Estimates, from a fitted model

compound | ML-estimated compression modulus [GPa]
SrSb2 = 32.9
HfSb = 103
Cs2Eu3Pb2Se8 = 31.3
Bi3SbS7 = 33.2
CsCSO = 14.7
YbCdO3 [Pnma, #62] = 143
BaNi1.06Co0.94As2 = 68
EuGe6 = 64